Rough figures, taken from calculations and perturbed at random

Crystal	Case	Theory	Remark	Binding energy (attraction positive) for Sr_Hf(0) + Sr_Hf(0) → Sr_Hf–Sr_Hf(0) [eV]
monoclinic HfO2	complex of substitutional strontium on the hafnium sublattice and a Sr_Hf substitution	approximate HSE06	the host may rearrange around Sr_Hf–Sr_Hf(0); the host may rearrange around Sr_Hf(0)	1.55